| Formula | Symmetry | Case | Theory | Remark | Result |
|---|---|---|---|---|---|
| orthorhombic DyMn$_{3}$Co$_{2}$ | Cmmm | dysprosium vacancy hopping, path: the easiest | ML-r2SCAN on a learned potential's paths | - | migration barrier 1.4 eV |
| tetragonal cesium perrhenate | I4$_{1}$/amd | rhenium vacancy hopping, ion charge: 3, path: the easiest | ML-HSE06 on a learned potential's paths | - | migration barrier 1.4 eV |
| rhombohedral Ti$_{4}$Tc$_{3}$Ni$_{2}$Bi$_{3}$ | R3m | (02$\bar{2}$1) surface | ML-RPBE | - | E$_{ads}$(N) from RPBE -1.5 eV |
| Ca2Ta5Br9 | P4/mmm | (100) surface | ML-DFT (r2SCAN) | - | E$_{surf}$ 0.1 J m⁻² |
| orthorhombic Y$_{2}$Ni$_{4}$SiB$_{3}$ | Pmmn | - | ML-DFT (r2SCAN) | - | unscreened plasma frequency 3.7 eV |
| stack with a mixed oxide of gadolinium (75%) and thallium (25%) between amorphous SiO$_{2}$ and amorphous HfO$_{2}$ | - | - | ML-DFT (r2SCAN) | a learned potential made the glass; this method failed a lab check; the HfO2 is largely crystalline | ΔV$_{th}$ -0.64 V |
| BL SbPd$_{2}$S$_{3}$ | - | - | ML-r2SCAN+rVV10 | this method failed a lab check | separation work 0.53 J m⁻² |
| triclinic Ag(AsF$_{6}$)$_{2}$ | P$\bar{1}$ | - | ML-r2SCAN+rVV10 and HSE06 | - | static dielectric constant κ 4.6 |
| BiAuS2 | Cm | - | ML-r2SCAN+rVV10 | - | average electron effective mass 0.3 m0 |
| Nd$_{2}$O$_{2}$Te(103) (I4/mmm) deposited on Ba$_{2}$CaWO$_{6}$(112) (I4/m) | - | - | ML-r2SCAN+rVV10 | this method failed a lab check | interface separation energy 1.4 J m⁻² |
| orthorhombic Cs$_{3}$CaSn$_{2}$I$_{9}$ | Pnma | (121) surface | ML-r2SCAN+rVV10 | - | E$_{surf}$ 0.2 J m⁻² |
| monoclinic ZnAu$_{2}$F$_{8}$ | P2$_{1}$/c | zinc-site indium | ML-DD-RSH-CAM | further charges may be stable | (1-/0) acceptor level above the valence band 6.0 eV |